These calculated values have been blurred a little, so none is exact.

Estimated energy barrier for three-dimensional migration for As_i migration in ZnTe (F-43m, zinc-blende, 1+ charge state) (approximate HSE): about 0.9 eV.
As for F_i migration in GeO2 (P42/mnm, rutile, 1- charge state), the E_mig along [0 0 1] with approximate HSE comes out at 0.02 eV.
We report the approximate r2SCAN (VASP, unrelaxed) change in n-type Schottky barrier height for Sb for Si in plane 3 (site 1, with 4 Si as neighbours) at a contact of amorphous Ti0.50Si0.50 on Si, sample 17 as -0.6 eV.
Estimated association energy (positive means attraction) for EF at the VBM for a complex of an As vacancy and an Al vacancy in zinc-blende AlAs (F-43m) (remark: v_Al(+1) can rearrange into a lower defect; v_Al can rearrange into a lower defect) (approximate HSE): 1.54 eV.
As for W_i migration in Al5Y3O12 (Ia-3d, garnet, 2+ charge state, unpaired electrons: 2), the energy barrier for three-dimensional migration with approximate r²SCAN comes out at 1.33 eV.
The association energy (positive means attraction) for Mo_In (q = +3) + O_i (q = 0) -> (Mo_In–O_i) (q = +3) for a complex of an O interstitial and a substitutional Mo impurity at the In site in cubic In2O3, according to approximate PBE0, is 0.3 eV.
Property: energy barrier for migration within the (0 0 1) plane; system: Cu migration by the interstitial mechanism in WS2 (P63/mmc, bulk 2H, charge +1); approximate HSE value: about 0.1 eV.
In approximate HSE, the association energy (positive means attraction) for neutral defects associated with Be on Al's site next to Te on As's site in zinc-blende AlAs (F-43m) is 3.46 eV.
With the approximate HSE functional, the metastable (2-/3-) level's depth below the conduction band minimum for a complex of a substitutional Si impurity at the Al site and a substitutional Ga impurity at the Al site in α-Al2O3 (remark: some electrons of Ga_Al–Si_Al(-3) may be the host's own) works out to 0.9 eV.
Evaluating the ΔE_seg per defect for the B-doped Rh Σ27(115) grain boundary (interstitial site 1) with approximate r2SCAN (Ansatz, on a learned potential's structure, mesh ang: 36) gives -1.00 eV.
Here the Schottky barrier to the valence band for NbB2 in contact with AlN(000-1) (remark: this method failed its lab check) is given by approximate r2SCAN with HSE06 band edges as about 3.0 eV.
When S migration by the interstitial mechanism in InGaAs2 (P-4m2, ordered zinc-blende, charge 0) is treated with approximate r²SCAN, the migration barrier ΔEm in all three dimensions (upper limit) is 1.8 eV.
Question: For interstitial O next to interstitial O in cubic Y2O3 (Ia-3), what is the metastable (1-/2-) level's depth below the conduction band minimum in approximate HSE? Answer: about 3.90 eV.
Checked the approximate HSE06 + spin-orbit coupling change in n-type Schottky barrier height for B for Si in plane 3 (site 1, with 4 Si as neighbours) at a contact of amorphous Ti0.50Si0.50 on Si, sample 14 and got about 0.3 eV.
At the approximate r²SCAN level, the ΔE_seg per defect for form II of the copper Σ = 19 (116) grain boundary with oxygen occupying interstice 1 is -0.84 eV.
In this work, the interfacial segregation energy (Si bulk reference) for interstitial fluorine at the interface of germanium grown on (110)-oriented silicon (1.59×10¹⁴ per cm²) at the approximate HSE level is about -0.05 eV.
Approximate r²SCAN (1+/0) level relative to the valence band maximum for a complex of a substitutional Hf impurity at the Ge site and a substitutional Al impurity at the Ge site in alpha-quartz GeO2 (P3121) (remark: the host may rearrange around Al_Ge–Hf_Ge(+1)): about -0.6 eV.
For a system consisting of B on Mg's site next to Ga on Mg's site in MgO (Fm-3m), the approximate r²SCAN metastable (1+/0) level relative to the valence band maximum is 4.13 eV.
